Estimates, from a fitted model

For each compound: ML-estimated volume per atom [Å³]; ML-estimated energy of formation [eV/atom]
CsUBa5C11F is 21.8 -0.48
UH₄Br₂O₃.₉₂N₀.₀₈ is 15.42 -1.64
NaNp3HS2O4F6 is 15.29 -2.92
CoPo3TeCl12 is 28.5 -0.76
Cs₃UC₄O₁₄ is 17.24 -2.07
UOF (space group P4/nmm) is 14.63 -3.71
Ce₃Pu₂I₄O₆ is 22.9 -3.05
UH₆Cl₂O₅ is 13.06 -1.55
K₆U₃Sb₂P₈S₃₂ is 26.4 -0.90
Cs₂UAs₂S₉ (space group Pmmn, no. 59) is 29.3 -0.85
UPtGe₃ is 18.87 -0.55
U₂Ni₅B₄ is 11.43 -0.44
RbAmMnS₅ is 25.1 -1.32
Sr₁₅Ca₅UNiSe₂₄ is 28.5 -2.09
ThCu₄ is 15.99 -0.17
Th3Co3As4 is 19.13 -1.05
K₂UCrP₂O₁₂ is 15.71 -2.58
K₆U₂W₄O₂₁ (space group P1̄, no. 2) is 16.96 -2.58
RbCuUSe₃ is 27.5 -1.31
LaTh5Sn3 is 31.0 -0.59
thorium pyrophosphate (ThP₂O₇) is 14.49 -3.10
NpNO₄.₅Te₀.₅ is 16.32 -1.85
Pu₃₁Ru₂₀ is 21.1 -0.25
ThTl3 (space group Pm-3m) is 27.0 -0.28